Estimates from a network trained on simulations for known or invented materials (not calculations):

1. non-crystalline Te72As28: ML-r2SCAN+rVV10 (remark: a learned potential made the glass) Young's modulus 18.9 GPa
2. non-crystalline SiO2-HfO2-ZrO2 (26 mol% HfO2 and 24 mol% ZrO2, balance SiO2): ML-r2SCAN+rVV10 (remark: a learned potential made the glass) Young's modulus 89 GPa
3. a-Fe73Zr14B13: ML-r²SCAN (remark: a learned potential made the glass; the modulus is about 15% above a fully relaxed glass's) Young's modulus 136 GPa
4. amorphous Al72Si28 oxide: ML-r2SCAN+rVV10 (remark: a learned potential made the glass) Young's modulus 125 GPa
5. non-crystalline Sb63Te19Si14S4: ML-r2SCAN+rVV10 (remark: a learned potential made the glass) Young's modulus 29.3 GPa
6. amorphous Ta65Mg21Pb14 oxide: ML-r2SCAN+rVV10 (remark: a learned potential made the glass) Young's modulus 83 GPa
7. non-crystalline Hf0.55La0.35Al0.1O1.45N0.22: ML-r2SCAN+rVV10 (remark: a learned potential made the glass) Young's modulus 114 GPa
8. non-crystalline SiO2-WO3 (molar ratio 51:49): ML-r2SCAN+rVV10 (remark: a learned potential made the glass) Young's modulus 43.3 GPa
9. amorphous Zr41Y31Ti20Fe8: ML-r²SCAN (remark: a learned potential made the glass; the modulus is about 15% above a fully relaxed glass's) Young's modulus 51.8 GPa
10. non-crystalline Ag86C8H6 (density 2.114 g/cm³): ML-r2SCAN+rVV10 (remark: a learned potential made the glass) Young's modulus 64 GPa
11. non-crystalline Ga2O3-In2O3-ZnO (37.8 mol% In2O3 and 19.8 mol% ZnO, balance Ga2O3): ML-r2SCAN+rVV10 (remark: a learned potential made the glass) Young's modulus 109 GPa
12. amorphous Ge42Sb11Te26Se21: ML-r2SCAN+rVV10 (remark: a learned potential made the glass) Young's modulus 29.5 GPa
13. non-crystalline Ta2O5-CaO-MgO (molar ratio 60:28.8:11.2): ML-r2SCAN+rVV10 (remark: a learned potential made the glass) Young's modulus 89 GPa
14. non-crystalline Se51Al27Ge22: ML-r2SCAN+rVV10 (remark: a learned potential made the glass) Young's modulus 39.2 GPa
15. amorphous Hf60Zr24Nb16 oxide: ML-r2SCAN+rVV10 (remark: a learned potential made the glass) Young's modulus 136 GPa
16. non-crystalline HfO2-Al2O3 (molar ratio 87:13): ML-r2SCAN+rVV10 (remark: a learned potential made the glass) Young's modulus 154 GPa